Surrogate-model predictions

[ML-estimated r2SCAN+rVV10] titanium aluminide (101) in contact with α-silicon nitride-structured silicon nitride (10−10) (remark: this method failed its lab check): W_sep = 2.98 J m⁻²
[ML-estimated r2SCAN+rVV10] ruthenium dioxide (101) on a tantalum diboride (0001) substrate: W_sep = 5.01 J m⁻²
[ML-estimated r2SCAN+rVV10] silver iodide (110) on a strontium titanate (110) substrate: W_sep = 0.41 J m⁻²
[ML-estimated r2SCAN+rVV10] TiRu (110) on a magnesium germanide (110) substrate (remark: this method failed a lab check: work of separation): W_sep = 3.3 J m⁻²
[ML-estimated r2SCAN+rVV10] vanadium aluminum carbide (10-10) on a hexagonal lanthanum (0001) substrate: W_sep = 2.2 J m⁻²
[ML-estimated r2SCAN+rVV10] aluminum arsenide (110) on a rubidium oxide (111) substrate: W_sep = 0.38 J m⁻²
[ML-estimated r2SCAN+rVV10] Cu3Au (111) in contact with molybdenum disilicide (001) (remark: this method has passed no lab check, and failed one on pairs that react): W_sep = 3.08 J m⁻²
[ML-estimated r2SCAN+rVV10] LiGa (111) on a hafnium triselenide (001) substrate (remark: this method failed a lab check: work of separation): W_sep = 0.89 J m⁻²
[ML-estimated r2SCAN+rVV10] YAg (100) on a Ta3Al2C (100) substrate: W_sep = 3.59 J m⁻²
[ML-estimated r2SCAN+rVV10] calcium cyanamide (01-12) on a gallium phosphide (110) substrate: W_sep = 0.98 J m⁻²
[ML-estimated r2SCAN+rVV10] InGaP2 (100) [zincblende (110)] on a NdRhO3 (001) substrate: W_sep = 1.84 J m⁻²
[ML-estimated r2SCAN+rVV10] aluminum (100) on a calcium titanate (010) substrate (remark: this method failed a lab check: work of separation): W_sep = 1.45 J m⁻²
[ML-estimated r2SCAN+rVV10] AgMg (110) in contact with baddeleyite-structured hafnium oxide (111) (remark: this method failed a lab check: a work of adhesion's change between two substrates): W_sep = 0.94 J m⁻²
[ML-estimated r2SCAN+rVV10] magnesium selenide (100) on a BST50 (110) [perovskite (100)] substrate: W_sep = 0.95 J m⁻²
[ML-estimated r2SCAN+rVV10] AgMg (110) in contact with Ta-terminated ε-TaN-structured tantalum nitride (0001) (remark: this method has passed no lab check, and failed one on pairs that react): W_sep = 3.62 J m⁻²
[ML-estimated r2SCAN+rVV10] gold (110) on a barium trisulfide (100) substrate (remark: this method failed a lab check: work of separation): W_sep = 0.93 J m⁻²